# Surrogate-model predictions (not first-principles results)

## Ba2YO3 (P-3m1, no. 164)
ML-r²SCAN+rVV10 results
K0: 103 GPa

## DyLiO2 (P21/c, no. 14)
ML-r²SCAN+U results
K0: 115 GPa

## VFeTi4Zn2 (R-3m, no. 166)
ML-r2SCAN results
K0: 121 GPa

## ZrTaW6Hg (P4/nmm, no. 129)
ML-r2SCAN results
K0: 203 GPa

## Ca2La6V9Ge16Sb3 (I-42m)
ML-r2SCAN results
K0: 81 GPa

## Sr3Tl4PbSe10 (P21/c, no. 14)
ML-r²SCAN+U results
K0: 38 GPa

## Ti5Si2P2 (Cmce)
ML-PBEsol results
K0: 152 GPa

## Co4CuIn3 (P4/mmm)
ML-r2SCAN results
K0: 123 GPa